Values estimated by a neural network for possibly hypothetical materials (not first-principles results):

## SiOS (space group I-4m2), (101) surface
ML-r2SCAN results
surface energy: 0.81 J/m²

## Ni7V6(10-11) (space group No. 166)
ML-r2SCAN results
surface energy: 2.59 J/m²

## Cl2FOSb(010) (space group No. 14)
ML-r²SCAN+rVV10 results
surface energy: 0.10 J/m²

## CuLu2NaSe4(130) (space group No. 63)
ML-r²SCAN+rVV10 results
surface energy: 0.60 J/m²

## Rh3TiY2(0001) (space group No. 164)
ML-r2SCAN results
surface energy: 1.44 J/m²

## Au2SbTb5(102) (space group No. 140)
ML-r2SCAN results
surface energy: 1.05 J/m²

## Hf6Au5 (space group Immm), (101) surface
ML-r2SCAN results
surface energy: 1.66 J/m²

## Fe6N2O(111) (space group No. 58)
ML-r2SCAN results
surface energy: 1.44 J/m²

## As2S9Ti8(103) (space group No. 11)
ML-r2SCAN results
surface energy: 0.55 J/m²

## AuBi2Te5(0001) (space group No. 166)
ML-r²SCAN+rVV10 results
surface energy: 0.22 J/m²

## Ga5PtRh6(100) (space group No. 71)
ML-r2SCAN results
surface energy: 1.66 J/m²

## TaTbTl(10-11) (space group No. 189)
ML-r2SCAN results
surface energy: 1.33 J/m²